The ML-estimated optical refractive index of CdMoH2S5 is roughly 2.3.

RT ML-estimated refractive index of AgBiO2: 2.47